Predictions of a model fitted to DFT for known or invented materials (not calculations).

We ran ML-DFT (r2SCAN) on Mg2PN3 (Cmce) and found that its intensity of the strongest IR band is 1274 km/mol. We ran ML-DFT (r2SCAN) on CaCuTeF (P4/nmm) and found that its frequency of the highest longitudinal optical (LO) mode at the Γ point is 369 cm^-1. When Pd4MgHf3Y12 (Pnnm) is calculated with ML-DFT (r2SCAN), the ρλ product along the best axis is 25.4 ×10⁻¹⁶ Ω m². We ran ML-r2SCAN+rVV10 on amorphous H56Si22C7N15 at 1.844 g/cm³ (remark: a learned potential made the glass; the potential biases the coordination) and found that its average number of nearest neighbors per atom is 3.7.